Surrogate-model predictions for materials that may not exist (not calculations)

ML-r2SCAN with hybrid band edges run on SiGe₃–a-BaO interface (remark: a learned potential made the glass; this method failed a lab check) finished: conduction-band offset ΔE_c (barrier for electrons) = 1.3 eV